Approximate values: calculated results with some random noise added.

Within approximate PBE0, the binding energy E$_{b}$ for Al$_{Sc}^{×}$ + N$_{O}^{••••}$ -> (Al$_{Sc}$-N$_{O}$)$^{••••}$ (positive if bound) for Al$_{Sc}$-N$_{O}$ in C-type scandium oxide comes to 1.38 eV.
Modelling N$_{Se}$-P$_{Se}$ in 2H-tungsten diselenide with approximate r²SCAN, one finds that the binding energy E$_{b}$ for N$_{Se}^{×}$ + P$_{Se}^{×}$ -> (N$_{Se}$-P$_{Se}$)$^{×}$ (positive if bound) is 0.18 eV.
Checked the approximate r²SCAN binding energy E$_{b}$ for Mg$_{Ga}^{×}$ + Va$_{Ga}^{•}$ -> (Mg$_{Ga}$-Va$_{Ga}$)$^{•}$ (positive if bound) for Mg$_{Ga}$-Va$_{Ga}$ in monoclinic gallium oxide (remark: Mg_Ga–v_Ga(+1) can rearrange into a lower defect; the host may rearrange around Mg_Ga–v_Ga(+1); Mg_Ga–v_Ga can rearrange into a lower defect; v_Ga(+1) can rearrange into a lower defect; the host may rearrange around v_Ga(+1); v_Ga can rearrange into a lower defect) and got -0.31 eV.
When H$_{i}$-O$_{i}$ in polar orthorhombic hafnium oxide (Pca2$_{1}$, orthorhombic) is treated with approximate HSE, the binding energy E$_{b}$ for H$_{i}^{•}$ + O$_{i}^{•}$ -> (H$_{i}$-O$_{i}$)$^{••}$ (positive if bound) is -0.3 eV.
Within the approximate r²SCAN approximation, the binding energy E$_{b}$ for Al$_{Zr}^{×}$ + Va$_{O}^{••}$ -> (Al$_{Zr}$-Va$_{O}$)$^{••}$ (positive if bound) for Al$_{Zr}$-Va$_{O}$ in ordered Hf$_{0.5}$Zr$_{0.5}$O$_{2}$ (Pc, monoclinic, ordered alloy) takes the value about 0.93 eV.
For the binding energy E$_{b}$ for C$_{Si}^{×}$ + Va$_{Ge}$′ -> (C$_{Si}$-Va$_{Ge}$)′ (positive if bound) for C on Si's site next to a vacancy of Ge in zinc-blende SiGe (F-43m, an ordered alloy) (remark: C_Si–v_Ge(-1) can rearrange into a lower defect; C_Si(0) can rearrange into a lower defect; v_Ge(-1) can rearrange into a lower defect), the approximate HSE value is 0.4 eV.
The approximate r²SCAN number for the binding energy E$_{b}$ for Ge$_{Si}$′′ + Va$_{N}$′ -> (Ge$_{Si}$-Va$_{N}$)′′′ (positive if bound) of Ge$_{Si}$-Va$_{N}$ in β-silicon nitride is about 1.24 eV.
